Estimates, from a fitted model

Columns: ML-estimated band gap [eV]; ML-estimated atomic volume [Å³]; ML-estimated θ_D [kelvins]
K0.7Cs0.3F is 10.2 21.3 261
Rb2VLi0.4Ag0.6Se4 is 1.4 30.3 154
ZrS1.89Te0.11 is 1.3 23.3 272
RhGaO3 is 2.1 9.95 513
Cd0.99Zn0.01P4 is 1.0 20.6 303
Ge0.29Fe0.71O2 [P42/mnm] is 1.2 9.73 632
Fe0.153Mn0.017ZrSe2 is 0.50 23.8 235
Cs3Sb0.8Bi1.2Cl9 is 2.8 33.5 148
Ca2Sb4O11 [C2/c] is 3.9 13.32 432
Li2Cd3Si2S8 is 3.5 21.5 278
Lu3CuSiS7 is 2.6 19.38 289
LiSb3SrS6 is 1.7 24.3 229
In2SiAg2Se5.8O0.2 is 1.7 25.4 180
Li12P3S10Br7 is 3.7 20.9 249
IrSi2.85Ge0.15As3 is 1.2 18.21 390
Cu0.04K1.96TlVCl6 is 2.2 28.1 167
Co3Sn1.14In0.86S2 is 0.32 15.73 354
CuIn3Na2Sb6 is 0.50 28.9 182
Sn0.3Ge0.7Br4 [P21/c] is 3.2 35.6 113
Mg8.9Ni0.1Au2O12 is 2.8 10.31 548
NaCdP is 1.1 21.6 287
Sr0.15Ba0.85MnS3 is 1.3 23.4 262
CuC0.9B0.1SNI0.01 is 3.7 16.80 265
Ba2.85Sr0.15MgTa2O9 is 4.3 13.66 423
Mo2P2PbO10 is 1.7 13.27 401
Li0.19Zn0.81Ge1.2Ga0.8N3 is 3.2 11.58 591
Ga0.79Sb1.21Te0.003 is 0.60 27.9 243
Be1.8Ca0.2SiO4 is 8.2 9.24 882
Rb2Bi8Se2.6S10.4 is 0.8 27.9 175
Ag2Ga2SiS6 is 3.1 21.0 261
Sr0.75Ca0.25CdSeO is 2.5 21.0 247
SnS0.07Se0.93 is 0.9 26.6 191